{"formula": "P-4m2 AlInP2(100) [zincblende (110)] on Pnma GdScO3(001)", "xc": "ML-r2SCAN+rVV10 with HSE06 band edges", "remark": "4f levels left out", "VBO (film relative to the substrate) [eV]": 2.31}
{"formula": "orthorhombic BaMgF4 (010)/orthorhombic SrHfO3 (001) stack", "xc": "ML-r2SCAN+rVV10 with HSE06 band edges", "VBO (film relative to the substrate) [eV]": -3.18}